Values estimated by a neural network for known or invented materials (not calculations):

Calculations on tetragonal Ni2HfF (No. 141) with ML-r2SCAN yield a shear modulus G of 49.1 GPa.
Calculations on triclinic PaTi30Mo4C34 (No. 2) with ML-LDA yield a shear modulus G of 197 GPa.